Machine-learning estimates for real and hypothetical materials (not simulated directly)

## cubic calcium molybdenum oxide (CaMoO₄) in F4̄3m
ML-r2SCAN results
clamped-ion dielectric permittivity ε(∞): 2.2

## orthorhombic AlLaO₆SrTc in Pmma
ML-HSE06 results
clamped-ion dielectric permittivity ε(∞): 4.8

## triclinic Cu₃Na₃O₄ in P1̄
ML-PBEsol+U results
clamped-ion dielectric permittivity ε(∞): 6.1

## rhombohedral AlAsSi₂Te₆ in R3
ML-r2SCAN results
clamped-ion dielectric permittivity ε(∞): 13

## monoclinic calcium orthosilicate (Ca₂SiO₄) in C2/m
ML-HSE06 results
clamped-ion dielectric permittivity ε(∞): 2.8

## In2SnGeTe3S3 in Pm
ML-r2SCAN results
ion-clamped dielectric constant (r²SCAN): 10

## orthorhombic BO₆Tm₃ in Cmc2₁
ML-HSE06 results
clamped-ion dielectric permittivity ε(∞): 3.6

## hexagonal strontium dialuminate (SrAl₄O₇) in P6₃/m
ML-r2SCAN results
clamped-ion dielectric permittivity ε(∞): 2.9

## monoclinic Nb₄O₂₅P₆ in C2
ML-HSE06 results
clamped-ion dielectric permittivity ε(∞): 3.1

## LiP3H2 in Pna21
ML-r2SCAN results
ion-clamped dielectric constant (r²SCAN): 5.2

## cubic AsN₂ in Pa3̄
ML-r2SCAN results
ion-clamped dielectric constant (r²SCAN): 7.7

## tetragonal AgDyS₂ in I4̄2d
ML-r2SCAN results
clamped-ion dielectric permittivity ε(∞): 6.1

## rhombohedral Ba₃PbS₆Zr in R3̄c
ML-r2SCAN and HSE06 results
clamped-ion dielectric permittivity ε(∞): 6.2

## orthorhombic Ge₂OSi₆Y in Pnnm
ML-HSE06 results
clamped-ion dielectric permittivity ε(∞): 11

## rhombohedral Al₂O₇Sb₂Sr in R32
ML-r2SCAN results
ion-clamped dielectric constant (r²SCAN): 3.2

## K2Ta2OSF8 in P4/n
ML-r2SCANh results
clamped-ion dielectric permittivity ε(∞): 2.4

## orthorhombic LiMgO₄Ta in Pnma
ML-r2SCAN results
clamped-ion dielectric permittivity ε(∞): 3.7

## rhombohedral B₄O₁₄Sr₅Te in R3
ML-r2SCAN results
clamped-ion dielectric permittivity ε(∞): 3.0

## orthorhombic CsCuSe₄Sm₂ in Cmcm
ML-r2SCAN and r2SCAN+rVV10 results
clamped-ion dielectric permittivity ε(∞): 6.7

## rhombohedral lithium metaphosphate (LiPO₃) in R3̄
ML-HSE06 results
clamped-ion dielectric permittivity ε(∞): 2.7

## rhombohedral C₁₀H₁₂N₄O in R3m
ML-HSE06 results
clamped-ion dielectric permittivity ε(∞): 2.7

## rhombohedral FeO₈V₃Zn₂ in R3̄m
ML-HSE06 results
clamped-ion dielectric permittivity ε(∞): 4.8

## rhombohedral Ca₈Cd₇SSe₁₄ in R3̄m
ML-r2SCAN and r2SCAN+rVV10 results
clamped-ion dielectric permittivity ε(∞): 6.5

## AlAsO4 in P2/c
ML-HSE06 results
clamped-ion dielectric permittivity ε(∞): 3.5

## KPrSe2 in R-3m
ML-r2SCAN results
ion-clamped dielectric constant (r²SCAN): 5.1

## cubic Ca₂LiO₆Re in Fm3̄m
ML-r2SCAN results
ion-clamped dielectric constant (r²SCAN): 4.5

## rhombohedral BF₂H₄Hg₂O₃P in R3
ML-HSE06 results
clamped-ion dielectric permittivity ε(∞): 3.1

## rhombohedral CrLa₃O₆ in R3
ML-HSE06, on the structure from r2SCAN+U results
clamped-ion dielectric permittivity ε(∞): 4.3

## Sr2NiWO6 in P1
ML-r2SCAN+U and PBEsol+U results
clamped-ion dielectric permittivity ε(∞): 5.0

## ZrV2O5 in Pnma
ML-HSE06 results
clamped-ion dielectric permittivity ε(∞): 5.4

## monoclinic Al₂GeMgN₄ in Pc
ML-r2SCANh results
clamped-ion dielectric permittivity ε(∞): 4.3

## monoclinic FeH₄ in P2₁/c
ML-HSE06 results
clamped-ion dielectric permittivity ε(∞): 5.1